orthorhombic Al2Se2S(0 1 0) surface [P21212, orthorhombic]; ML-r²SCAN+rVV10; ionization energy 6.42 eV
Cs2HgGeTe4 [C2], (20-1) surface; ML-r²SCAN+rVV10; ionization energy 4.31 eV
tetragonal GaLaOS2(1 0 0) surface [I4cm, tetragonal]; ML-r²SCAN+rVV10; ionization energy 5.68 eV
CaHgSnS4 [P2/m], (111) surface; ML-r²SCAN+rVV10; ionization energy 5.91 eV
rhombohedral CaGe3Pb2S6(3-1-21) surface [R-3, rhombohedral]; ML-r²SCAN+rVV10; ionization energy 4.92 eV
Ge4Te3Se [P2/c], (010) surface; ML-r²SCAN; ionization energy 4.63 eV
rhombohedral OsGaNa6K6O12(10-11) surface [R-3, rhombohedral]; ML-r²SCAN; ionization energy 2.19 eV
SrCd2P6O18 [R-3m], (11-23) surface; ML-r²SCAN+rVV10; ionization energy 7.46 eV
orthorhombic Ti2Ra3O7(0 1 0) surface [Fmm2, orthorhombic]; ML-r²SCAN; ionization energy 3.02 eV
tetragonal MnLaO4(1 0 0) surface [I41/amd, tetragonal]; ML-r²SCAN; ionization energy 5.91 eV
cubic WMgCa2O6(1 1 0) surface [Fm-3m, cubic]; ML-r²SCAN; ionization energy 6.25 eV
tetragonal TaTiScO6(1 0 0) surface [P42nm, tetragonal]; ML-r²SCAN+U; ionization energy 7.90 eV